* Ni3Ru in contact with a-Al2O3: ML-r²SCAN (remark: a learned potential made the glass; this method failed a lab check) effective work function 4.4 eV
* CrSr in contact with a-HfO2: ML-r²SCAN (remark: a learned potential made the glass; this method failed a lab check) effective work function 3.3 eV